Values estimated by a neural network for materials that may not exist (not calculations)

When one yttrium and one sulfur atom with their lattice sites swapped in RhY₆S₄ (#63) (charge: 0) is calculated with ML-r²SCAN, the antisite pair formation energy (nearby sites) is 5.51 eV.
We ran ML-r²SCAN+U on TiGaLaSrO₆ (#146) and found that its shear modulus μ is 89 GPa.
We ran ML-r²SCAN on Sn₂MoV (#12) and found that its formation enthalpy is 0.01 eV/atom.
When a film of V₂B₃ on Cd₂SeTe(001) is calculated with ML-r²SCAN with HSE06 band edges (remark: this method failed a lab check), the φBn is -0.05 eV.
When Fm-3m Au(100) on R-3c GaF3(10-14), fit 4 is calculated with ML-r²SCAN+rVV10 with HSE06 band edges (remark: this method failed a lab check), the φBn is 1.47 eV.
When a (011̄1)-oriented surface of PtRb₂C₂ (#164) is calculated with ML-RPBE, the adsorption energy of OH calculated with the RPBE functional is -0.02 eV.
We ran ML-HSE on a neutral oxygen vacancy in LuAlB₂O₆ (#148) (O-rich conditions) and found that its ΔEf is 6.78 eV.
When a (100)-oriented surface of InRbS₂ (#140) is calculated with ML-r²SCAN+rVV10, the surface formation energy is 0.37 J/m².